At the ML-r²SCAN with HSE06 band edges level, a carbon dopant on a nitrogen site in triclinic Ga<sub>27</sub>As<sub>26</sub>N (No. 1) (at the chemical potential limit most favorable to the defect) (remark: further charges may be stable) shows a formation energy ΔE<sub>f</sub> with the Fermi level at the center of the bandgap of 0.07 eV.